Estimates for ideal, clean interfaces

Crystal & Functional & Remark & Work of interfacial separation [J/m^2] \\
\hline
cubic K$_2$Se(110) with a C49 HfGe$_2$(021) overlayer & ML-estimated r²SCAN+rVV10 & this method failed a lab check: work of separation & 0.57 \\